Surrogate-model predictions

hexagonal Tm(10$\bar{1}$1)/hexagonal ZrB$_2$(0001) stack by surrogate r2SCAN+rVV10 → work of separation 4.5 J/m²
I4/mcm CuAl2(211) on P-4m2 InGaSb2(100) [zincblende (110)] by surrogate r2SCAN+rVV10 (remark: this method failed a lab check: work of separation) → work of separation 1.1 J/m²
hexagonal AlB$_2$(10$\bar{1}$1)/hexagonal Mg(0001) stack by surrogate r2SCAN+rVV10 → work of separation 1.7 J/m²
tetragonal Hf$_3$Ge$_2$(100)/tetragonal WSi$_2$(001) stack by surrogate r2SCAN+rVV10 → work of separation 3.6 J/m²
hexagonal MoC(11$\bar{2}$0)/orthorhombic CuTe(001) stack by surrogate r2SCAN+rVV10 → work of separation 1.3 J/m²
cubic MgRh$_2$O$_4$(110)/cubic SrZrO$_3$(110) stack by surrogate r2SCAN+rVV10 → work of separation 3 J/m²
ThO$_2$(111)/Hf(0001) interface by surrogate r2SCAN+rVV10 (remark: this method failed a lab check: a work of adhesion's change between two substrates) → work of separation 1.6 J/m²
P63/mmc NiAs(10-11) on P6/mmm HfB2(11-20) by surrogate r2SCAN+rVV10 → work of separation 3.2 J/m²
hexagonal Ti(0001)/orthorhombic AuSn$_4$(001) stack by surrogate r2SCAN+rVV10 → work of separation 3 J/m²
Pm-3m LaCd(111) on P4mm BaTiO3(100) by surrogate r2SCAN+rVV10 (remark: this method failed a lab check: work of separation) → work of separation 2.8 J/m²
orthorhombic AgCuS(100)/β-Li$_3$Sb(111) stack by surrogate r2SCAN+rVV10 → work of separation 0.7 J/m²
I4/mmm MoSi2(001) on P212121 Rb2S5(001) by surrogate r2SCAN+rVV10 (remark: this method failed a lab check: work of separation) → work of separation 1.1 J/m²
cubic AlP(110)/rhombohedral MgPdF$_6$(01$\bar{1}$2) stack by surrogate r2SCAN+rVV10 → work of separation 3.2 J/m²
rhombohedral HgIn(10$\bar{1}$4)/tetragonal Ag$_2$BaGeS$_4$(110) stack by surrogate r2SCAN+rVV10 (remark: this method failed a lab check: work of separation) → work of separation 1 J/m²
hexagonal YCu$_5$(0001)/cubic Ca(111) stack by surrogate r2SCAN+rVV10 → work of separation 2.1 J/m²
TaC(001)/K(110) interface by surrogate r2SCAN+rVV10 (remark: this method has passed no lab check, and failed one on pairs that react) → work of separation 0.8 J/m²